Estimates from a network trained on simulations (not simulated directly).

With ML-r²SCAN+rVV10 shifted to the HSE06 gap, we obtain for monoclinic Al2Be2Se4S (C2/c) an ideal solar cell efficiency η (thickness L = 0.5 μm, direct absorption) of 0.4 %.

Calculations on Sr3Cr2ZrO9 (C2) with ML-r²SCAN+U shifted to the HSE06 gap yield an ideal solar cell efficiency η (thickness L = 0.5 μm, direct absorption) of 10.8 %.

With ML-r²SCAN+rVV10 shifted to the HSE06 gap, we obtain for monoclinic Ca5CuBr12 (C2/m) an ideal solar cell efficiency η (thickness L = 0.5 μm, direct absorption) of 13.0 %.

With ML-r²SCAN+rVV10 shifted to the HSE06 gap, we obtain for rhombohedral CeHIBr (R3m) an ideal solar cell efficiency η (thickness L = 0.5 μm, direct absorption) of 0.3 %.